Q: What does ML-r2SCAN with HSE06's shift give for a-SiAlON (23.4 at.% Si, 15 at.% Al, 46.2 at.% O and 15.4 at.% N) (remark: a learned potential made the glass; this method failed a lab check)?
A: The predicted Tauc gap is 5.63 eV.

Task: estimate the ML-r2SCAN with HSE06's shift result for a-Te-S-P (28 at.% S and 13 at.% P, balance Te) (remark: a learned potential made the glass; this method failed a lab check).
Answer: predicted Tauc gap 0.68 eV

Task: estimate the ML-r2SCAN with HSE06's shift result for amorphous silicon titanium calcium oxide (Si0.68Ti0.16Ca0.16O1.84) (remark: a learned potential made the glass; this method failed a lab check).
Answer: predicted Tauc gap 4.71 eV

Task: estimate the ML-r2SCAN with HSE06's shift result for amorphous Ge11Se80S9 (remark: a learned potential made the glass; this method failed a lab check).
Answer: predicted Tauc gap 1.64 eV

Q: What does ML-r2SCAN with HSE06's shift give for a-Se-Ge-In (43 at.% Ge and 13 at.% In, balance Se) (remark: a learned potential made the glass; this method failed a lab check)?
A: The predicted Tauc gap is 0.53 eV.

Q: What does ML-r2SCAN with HSE06's shift give for a-Te-In-Ge (14 at.% In and 7 at.% Ge, balance Te) (remark: a learned potential made the glass; this method failed a lab check)?
A: The predicted Tauc gap is 0.64 eV.

Task: estimate the ML-r2SCAN with HSE06's shift result for a-Sn-Te-O (cation ratio Sn:Te = 54:46) (remark: a learned potential made the glass; this method failed a lab check).
Answer: predicted Tauc gap 3.15 eV

Q: What does ML-r2SCAN with HSE06's shift give for a-Te-Si-Ti-O (cation ratio Te:Si:Ti = 58:36:6) (remark: a learned potential made the glass; this method failed a lab check)?
A: The predicted Tauc gap is 3.72 eV.

Task: estimate the ML-r2SCAN with HSE06's shift result for amorphous silicon boron phosphorus oxide (Si0.57B0.33P0.1O1.885) (remark: a learned potential made the glass; this method failed a lab check).
Answer: predicted Tauc gap 8.05 eV

Q: What does ML-r2SCAN with HSE06's shift give for amorphous As29Ge30In13Se28 (remark: a learned potential made the glass; this method failed a lab check)?
A: The predicted Tauc gap is 0.57 eV.

Task: estimate the ML-r2SCAN with HSE06's shift result for amorphous niobium calcium aluminum oxide (Nb0.69Ca0.18Al0.13O2.1) (remark: a learned potential made the glass; this method failed a lab check).
Answer: predicted Tauc gap 4.35 eV

Q: What does ML-r2SCAN with HSE06's shift give for amorphous Al65Mg35 oxide (remark: a learned potential made the glass; this method failed a lab check)?
A: The predicted Tauc gap is 5.03 eV.